Read every value below as a machine-learned estimate of what the stated method would give, not as a calculation or measurement. Some random noise has been added.

The surrogate HSE06 value of the defect-pair binding energy for the nearest-neighbour configuration of the Fe-on-Ge substitution and one Mn atom in an interstitial position in Ge (Fd-3m) (remark: all defects neutral) is about 2.20 eV.
For Fe at a site normally held by Ge paired with Ca on the Ge sublattice at nearest-neighbour distance in SiGe, ordered as zinc blende (the real alloy is random) (remark: all defects neutral), the surrogate HSE06 pair binding energy is 0.8 eV.
With surrogate HSE06, the complex binding energy (sum of the two neutral formation energies minus that of the neutral pair) for Cd on the Si sublattice as a nearest neighbour of the Li_i defect in silicon is 1.4 eV.
The value we adopt for the surrogate HSE06 binding energy (energy released when two neutral defects form a neutral pair) of interstitial Hf with the Mg_Si substitutional defect as its nearest neighbour in SiGe, ordered as zinc blende (the real alloy is random) is 2.2 eV.
The surrogate HSE06 prediction for the pair binding energy (energy of the isolated neutral defects minus that of the neutral pair) of a defect pair in SiGe with a single Sc interstitial next to O at a site normally held by Ge is 2.3 eV.
Based on surrogate HSE06, the full dissociation energy (cost of separating the cluster into a vacancy and individual dopants, all neutral) for a vacant site bordered by two Be and one Ge in substitutional positions in Si is estimated at 4.0 eV.
Question: For Hf occupying one Si site adjacent to the Re-on-Si substitution in SiGe, ordered as zinc blende (the real alloy is random) (remark: all defects neutral), what is the pair binding energy in surrogate HSE06? Answer: 0.7 eV.
Surrogate HSE06 defect-pair binding energy for the nearest-neighbour configuration of vanadium occupying one Si site and one Pt atom in place of a host Si atom in Si (Fd-3m) (remark: all defects neutral): 1.7 eV.
